Surrogate-model predictions

Formula  Theory  Remark  Work of separation W_sep [J/m²]
film of hexagonal CrSb(101̄0) on cubic KZnF₃(110)  ML-r2SCAN+rVV10  this method failed a lab check: work of separation  0.71
Zr(0001) in contact with polar orthorhombic hafnia-type HfO₂(110)  ML-r2SCAN+rVV10  this method failed a lab check: a work of adhesion's change between two substrates  2.43
film of inverse perovskite Ti₃AlN(100) on cubic ScS(100)  ML-r2SCAN+rVV10  -  1.53
film of tetragonal Zr₉S₂(001) on cubic FeRh(100)  ML-r2SCAN+rVV10  -  3.69
film of rhombohedral NaRhO₂(101̄4) on tetragonal BaO₂(001)  ML-r2SCAN+rVV10  -  0.76
film of cubic YbHg(100) on orthorhombic IrGe(011)  ML-r2SCAN+rVV10  -  2.95
C2/m NbSb2(10-1) on C2/m Pt3Si(110)  ML-r2SCAN+rVV10  -  1.91
film of cubic Nb₃Ge(100) on chalcopyrite CuBS₂(101)  ML-r2SCAN+rVV10  this method failed a lab check: work of separation  2.65
film of rosiaite-type PbSb₂O₆(101̄1) on tetragonal KAgO(110)  ML-r2SCAN+rVV10  -  1.14
Pm-3m SmRh(100) on Fm-3m Co2MnSi(111)  ML-r2SCAN+rVV10  -  4.34
film of orthorhombic SrZrO₃(001) on body-centered cubic Ag₃PO₄(110)  ML-r2SCAN+rVV10  -  1.56
P6/mmm ScB2(11-20) on I4/mcm Hf2Ge(101)  ML-r2SCAN+rVV10  -  3.2
film of hexagonal PtSn(101̄0) on face-centered cubic Pd(111)  ML-r2SCAN+rVV10  -  2.85
Fm-3m Ag(110) on P63/mmc WSe2(0001)  ML-r2SCAN+rVV10  this method failed a lab check: work of separation  0.78
Ca(111) on Ta-ended TaN(0001) (tungsten carbide structure)  ML-r2SCAN+rVV10  this method has passed no lab check, and failed one on pairs that react  2.64
film of tetragonal Cu₂WS₄(001) on tetragonal BiOBr(001)  ML-r2SCAN+rVV10  -  0.29